Surrogate-model predictions

Crystal, Functional, Remark, Ideal work of separation [J m-2]
P63/mmc PtSn(10-10)/P4/nmm SnO(001) junction, surrogate r2SCAN+rVV10, this method failed a lab check: work of separation, 0.44
I41/amd WB(001)/P-1 HfZrO4(110) [baddeleyite (110)] junction, surrogate r2SCAN+rVV10, this method failed a lab check: work of separation, 1.45